Estimated by a model fitted to DFT

| Crystal | Functional | Remark | Result |
|---|---|---|---|
| Pbam PbZrO3(001) on P-4m2 AlInAs2(001) [zincblende (100)] | ML-estimated r2SCAN+rVV10 | - | separation work 1.14 J/m2 |
| Imma BaPbO3(110) on I-42d MgSiAs2(100) | ML-estimated r2SCAN+rVV10 | - | separation work 2.47 J/m2 |
| dititanium carbide (111)/boron subarsenide (01-12) | ML-estimated r2SCAN+rVV10 | this method failed a lab check: work of separation | separation work 5.02 J/m2 |
| PtTe (0001)/calcium oxide (100) | ML-estimated r2SCAN+rVV10 | this method failed a lab check: work of separation | separation work 0.56 J/m2 |
| TiIr3 (100)/LiAlSi (100) | ML-estimated r2SCAN+rVV10 | this method failed a lab check: work of separation | separation work 4.94 J/m2 |
| cadmium telluride (110)/copper aluminum diselenide (110) | ML-estimated r2SCAN+rVV10 | - | separation work 0.36 J/m2 |
| yttrium dihydride (110)/zinc metasilicate (100) | ML-estimated r2SCAN+rVV10 | this method failed a lab check: work of separation | separation work 2.61 J/m2 |
| nickel (001) bonded to tantalum carbide (110) | ML-estimated r2SCAN+rVV10 | this method has passed no lab check, and failed one on pairs that react | ideal work of separation (W_sep) 4.76 J/m2 |
| platinum (111)/tetragonal yttrium disilicide (101) | ML-estimated r2SCAN+rVV10 | - | separation work 4.22 J/m2 |
| niobium phosphide (101)/cubic tantalum nitride (100) | ML-estimated r2SCAN+rVV10 | - | separation work 2.68 J/m2 |
| Ru2B3 (10-12)/aluminum (100) | ML-estimated r2SCAN+rVV10 | - | separation work 3.87 J/m2 |
| bismuth (01-15)/calcium fluoride (111) | ML-estimated r2SCAN+rVV10 | this method failed a lab check: work of separation | separation work 0.18 J/m2 |
| thorium monotelluride (110)/niobium diarsenide (10-1) | ML-estimated r2SCAN+rVV10 | - | separation work 1.85 J/m2 |
| niobium phosphide (101)/vanadium monoboride (111) | ML-estimated r2SCAN+rVV10 | - | separation work 3.98 J/m2 |
| I41md NbAs(001) on P-3m1 HfTe2(0001) | ML-estimated r2SCAN+rVV10 | - | separation work 1.88 J/m2 |
| titanium nitride (001) bonded to PtCoO2 (11−20) | ML-estimated r2SCAN+rVV10 | this method has passed no lab check, and failed one on pairs that react | ideal work of separation (W_sep) 2.21 J/m2 |
| Ba3TiS5 (001)/scandium fluoride (100) | ML-estimated r2SCAN+rVV10 | - | separation work 1.05 J/m2 |
| palladium monosilicide (011)/Cs2P3 (111) | ML-estimated r2SCAN+rVV10 | this method failed a lab check: work of separation | separation work 0.74 J/m2 |
| YZn (110)/barium metaniobate (010) | ML-estimated r2SCAN+rVV10 | this method failed a lab check: work of separation | separation work 1.55 J/m2 |
| CuAu (101) bonded to potassium bromide (110) | ML-estimated r2SCAN+rVV10 | this method failed a lab check: a work of adhesion's change between two substrates | ideal work of separation (W_sep) 0.52 J/m2 |
| R-3m CaUO4(01-12) on R-3m Sb2Te3(0001) | ML-estimated r2SCAN+rVV10 | - | separation work 0.24 J/m2 |
| thorium monotelluride (111)/sodium selenide (111) | ML-estimated r2SCAN+rVV10 | this method failed a lab check: work of separation | separation work 0.62 J/m2 |
| lanthanum (001) bonded to rhodium silicide (110) | ML-estimated r2SCAN+rVV10 | this method has passed no lab check, and failed one on pairs that react | ideal work of separation (W_sep) 2.95 J/m2 |
| Ir3Ge7 (110)/tetragonal lead titanate (100) | ML-estimated r2SCAN+rVV10 | this method failed a lab check: work of separation | separation work 1.15 J/m2 |